Output of a DFT surrogate for materials that may not exist (not first-principles results):

With ML-r2SCAN+rVV10, we obtain for a-NbPZrOx (Nb:P:Zr = 64:22:14) (remark: a learned potential made the glass) a mass density of 3.9 g/cm^3.
Calculations on amorphous Zr44Hf33Y23 oxide with ML-r2SCAN+rVV10 (remark: a learned potential made the glass) yield a mass density of 6.8 g/cm^3.
Calculations on amorphous Ge35Ag25Te40 with ML-r2SCAN+rVV10 (remark: a learned potential made the glass) yield a mass density of 6.4 g/cm^3.
With ML-r2SCAN+rVV10, we obtain for a-Hf-Al-Si-O-N (cation ratio Hf:Al:Si = 47:26:27, N/(N+O) = 0.1) (remark: a learned potential made the glass) a mass density of 6.2 g/cm^3.
Calculations on amorphous yttrium silicon oxide (Si/(Y+Si) = 0.22) with ML-r2SCAN+rVV10 (remark: a learned potential made the glass) yield a mass density of 4.7 g/cm^3.
Calculations on a-As–Te–S (41 at.% As, 27 at.% Te and 32 at.% S) with ML-r2SCAN+rVV10 (remark: a learned potential made the glass) yield a mass density of 4.3 g/cm^3.
Calculations on amorphous Hf55Al21Zr16La8 oxide with ML-r2SCAN+rVV10 (remark: a learned potential made the glass) yield a mass density of 7.5 g/cm^3.
With ML-r2SCAN+rVV10, we obtain for amorphous In45Ag42Zn13 oxide (remark: a learned potential made the glass) a mass density of 7.0 g/cm^3.